Estimates, from a fitted model

# ML-estimated band gap E_g [eV]; ML-estimated formation enthalpy [eV/atom]; ML-estimated modulus of compression [GPa]; ML-estimated Debye temperature Θ_D [K]; ML-estimated total thermal conductivity [W/(m K)]
Cd0.92Hg0.08Cr2Se4 is 1.2 -0.72 79 230 2.7
BiCuOS0.13Se0.87 is 0.8 -0.73 83 250 0.8
Er2ZnO4 is 4.6 -3.31 140 390 4.9
CuCa4O6 (R-3c, #167) is 1.9 -2.60 114 490 2.7
Ag3Nb2AsO11 is 2.0 -1.55 82 320 1.9
Ag3Al2CsTe5 (Cmcm, #63) is 1.9 -0.55 23.3 140 0.35
Cs3SmCl6 is 6.2 -2.46 15.3 140 0.62
Al4MnAs4Se (R3m, #160) is 1.9 -0.66 60 310 6.1
LiB3P1.02As0.98S10 is 2.9 -0.51 17.8 260 1.9
Sn4FeP4 is 0.52 -0.21 70 330 2.5
KCuGeSe3 is 1.5 -0.66 25.5 190 0.79
Cs2Ge3MgTe8 is 1.0 -0.54 15.3 130 0.54
BaHf0.2Ti0.8O3 is 3.3 -3.48 129 420 2.5
BI2.8Br0.2 is 3.3 -0.13 7.8 94 1.3
Sr2GeTe2Se2 is 1.3 -1.30 32.2 190 0.75
PRu3O11 is 0.77 -1.19 54 350 4.3
ZnGdRbTe3 is 2.0 -1.24 21.8 150 0.9
SnGa2ZnSe6 is 2.1 -0.69 36.8 220 1.5
MnCa2P2O8 is 5.4 -2.99 83 500 2.3
ZnTa2Sr3Se9 is 1.3 -1.40 47.8 200 0.61
Bi0.99Y0.01FeSe3 is 0.33 -0.36 35.7 180 1.3
TbH2BrO2 is 5.3 -2.23 58 310 1.6
Sr2CaB2O6 is 6.6 -3.20 87 440 2.6
MnAs2Te is 0.73 -0.28 39.4 200 3.2